Rough figures, taken from calculations and perturbed at random

* monoclinic HfO$_{2}$, tin hopping between interstitial positions, +4 charge state: approximate HSE migration energy barrier E$_{m}$ parallel to the (-1 0 2) plane 2.45 eV